Q: What does ML-r²SCAN give for CuCaGe (space group #129)?
A: The phonon-limited resistivity at 300 K is 19.3 μΩ cm.

Q: What does ML-r²SCAN give for Ta<sub>2</sub>ScMgN<sub>4</sub> (space group #10)?
A: The phonon-limited resistivity at 300 K is 36.7 μΩ cm.

Task: estimate the ML-r²SCAN result for intermetallic EuScBe2 (space group R-3m).
Answer: phonon-limited resistivity at 300 K 49 μΩ cm

Task: estimate the ML-r²SCAN result for LaBaSi (space group #62).
Answer: phonon-limited resistivity at 300 K 231 μΩ cm

Task: estimate the ML-r²SCAN result for Ta<sub>2</sub>P<sub>3</sub>Si (space group #194).
Answer: phonon-limited resistivity at 300 K 40.6 μΩ cm

Task: estimate the ML-r²SCAN result for Bi<sub>2</sub>ZnZr<sub>6</sub> (space group #189).
Answer: phonon-limited resistivity at 300 K 53 μΩ cm

Q: What does ML-r²SCAN give for ScZn2 (space group P63/mmc)?
A: The phonon-limited resistivity at 300 K is 47 μΩ cm.

Q: What does ML-r²SCAN give for Ga<sub>2</sub>Ni (space group #139)?
A: The phonon-limited resistivity at 300 K is 9.8 μΩ cm.

Q: What does ML-r²SCAN give for MoAl<sub>3</sub>Nb<sub>2</sub>Zr<sub>3</sub> (space group #38)?
A: The phonon-limited resistivity at 300 K is 95 μΩ cm.

Q: What does ML-r²SCAN give for Hf<sub>5</sub>MgN<sub>6</sub> (space group #12)?
A: The phonon-limited resistivity at 300 K is 21.7 μΩ cm.

Q: What does ML-r²SCAN give for CuGe<sub>3</sub> (space group #166)?
A: The phonon-limited resistivity at 300 K is 15.0 μΩ cm.

Q: What does ML-r²SCAN give for In<sub>3</sub>Ag<sub>2</sub>Ca (space group #191)?
A: The phonon-limited resistivity at 300 K is 15.9 μΩ cm.